| formula | space group | functional | formation energy from the elements [eV per atom] |
|---|---|---|---|
| triclinic RhEu<sub>36</sub>Zn<sub>3</sub>O<sub>40</sub> | P-1 | ML-r2SCANh | -2.90 |
| NaTe2 | I4/mmm | ML-r2SCAN+rVV10 | -0.47 |
| orthorhombic VHfN<sub>3</sub> | Pnma | ML-DFT-HSE06 | -1.15 |
| La3RuAl3Ge2 | I41/a | ML-DFT-PBEsol | -0.67 |
| tetragonal BeGeSb<sub>2</sub> | I-42d | ML-r2SCAN+rVV10 | 0.00 |
| Ba3In2Sn4 | C2/m | ML-DFT-r2SCAN | -0.66 |
| Sn2PdO6 | C2/m | ML-r2SCAN+U+rVV10 | -1.32 |
| triclinic W<sub>4</sub>InAlZr<sub>2</sub>C<sub>4</sub> | P-1 | ML-r2SCAN+rVV10 | -0.37 |
| Bi4As2S3 | P-3m1 | ML-r2SCAN+rVV10 | -0.22 |
| orthorhombic Sn<sub>3</sub>In<sub>2</sub>Si<sub>2</sub> | Pmn2<sub>1</sub> | ML-DFT-r2SCAN | 0.06 |
| monoclinic PtPdHg<sub>2</sub>S<sub>5</sub> | P2<sub>1</sub> | ML-r2SCAN+rVV10 | -0.32 |
| orthorhombic BiPd<sub>14</sub>P | Amm2 | ML-DFT-r2SCAN | -0.15 |
| orthorhombic Li<sub>4</sub>Fe<sub>3</sub>As<sub>3</sub>Pt<sub>18</sub> | Immm | ML-DFT-r2SCAN | -0.40 |
| triclinic Cr<sub>4</sub>Ta<sub>2</sub>HfC<sub>6</sub> | P-1 | ML-DFT-r2SCAN | -0.36 |
| monoclinic RhSiSe<sub>4</sub> | C2/m | ML-r2SCAN+rVV10 | -0.44 |
| tetragonal InTa<sub>2</sub>Hf | P4/mmm | ML-DFT-r2SCAN | -0.03 |